Task: estimate the ML-r²SCAN+rVV10 result for zinc(0001) on a hafnium nitride (001) substrate (remark: this method failed a lab check).
Answer: ideal work of separation (W_sep) 1.84 J/m^2

Task: estimate the ML-r²SCAN+rVV10 result for amorphous Si25Se56Te19 (remark: a learned potential made the glass).
Answer: formation energy per atom (E_form) -0.26 eV per atom

Task: estimate the ML model of a dielectric-dependent hybrid with spin–orbit coupling result for the junction between PbZr0.5Ti0.5O3 and LaSc0.75Lu0.25O3, strained to LaYO3 (001) (remark: this method failed a lab check).
Answer: conduction band offset of LaSc0.75Lu0.25O3 with respect to PbZr0.5Ti0.5O3 2.38 eV

Task: estimate the ML-r2SCAN result for O8SrZn7 [P3m1, No. 156].
Answer: estimated band gap 1.30 eV

Task: estimate the ML-RPBE result for the CoSc3(100) surface [P4/mmm, No. 123].
Answer: CO adsorption energy (RPBE) -3.20 eV

Task: estimate the ML-r2SCAN result for GdV3O9 [P21/m].
Answer: static εr 12.0

Task: estimate the ML-HSE06 result for Lu2O5S2Ti2 [I4/mmm, No. 139].
Answer: estimated band gap 1.82 eV

Task: estimate the ML-r²SCAN with hybrid band edges result for SiO1.71N0.19/germanium (remark: a learned potential made the glass; this method failed a lab check).
Answer: conduction band offset (Si1O1.71N0.19 minus Ge) 4.21 eV

Task: estimate the ML-r2SCAN result for the CN4Ti4V(01-15) surface [R3m, No. 160].
Answer: vacuum work function 3.27 eV

Q: What does ML-r2SCAN give for a neutral O vacancy in CaSO4 [Cmcm] (O-rich)?
A: The formation energy E_f is 3.16 eV.

Q: What does ML-r2SCAN give for PSmZn [P6_3mc, No. 186]?
A: The ΔEf is -1.12 eV per atom.

Q: What does ML-r²SCAN+U give for C/Ge site exchange in C2GeO8Sn2 [P2/m, No. 10] (charge: 0)?
A: The antisite pair formation energy (nearby sites) is 2.24 eV.

Task: estimate the ML-r²SCAN+rVV10 with HSE06 band edges result for a fcc platinum(110)/rhombohedral potassium lanthanum sulfide (10-14) stack, fit 4 (remark: this method failed a lab check).
Answer: n-SBH 1.28 eV

Q: What does ML-HSE06+D3 give for TlO2 [Immm]?
A: The estimated band gap is 0.69 eV.

Q: What does ML-r2SCAN give for C3LiN15Na8 [Pm-3m, No. 221]?
A: The mh* is 3.4 m_e.

Q: What does ML-r2SCAN give for LiTi2Al3 [P4/mmm]?
A: The K0 is 86 GPa.

Task: estimate the ML-r2SCAN result for Ca2H7Sm [P4_12_12, No. 92] (at 300 K).
Answer: monoisotopic lattice thermal conductivity 5.3 W m-1 K-1

Q: What does ML-r2SCAN give for the (101) surface of LaPd2 [Imma]?
A: The surface energy σ is 1.06 J/m^2.

Q: What does ML-r²SCAN+rVV10 give for amorphous ZnSnInGeOx (Zn:Sn:In:Ge = 41:35:20:4) (remark: a learned potential made the glass)?
A: The Young modulus is 111 GPa.

Task: estimate the ML-r2SCAN result for Ba2Hg4Pb4O11Cl4 [P-1].
Answer: estimated band gap 1.43 eV

Task: estimate the ML-r2SCAN result for Ga3In2Nd3O12 [Ia-3d, No. 230] (temperature: 300).
Answer: κL (avg., isotopically pure, 300 K, r2SCAN-BTE) 7.4 W m-1 K-1

Task: estimate the ML-r2SCAN result for Sr2Al6GaGe [Pm].
Answer: K0 56 GPa

Task: estimate the ML-r2SCAN result for ClLi2Na3O6 [C2/m, No. 12].
Answer: conduction-band effective mass 0.75 m_e

Q: What does ML-r2SCAN give for B5TcTi3 [P-62m, No. 189]?
A: The electron-phonon resistivity at 300 K is 19.8 micro-ohm cm.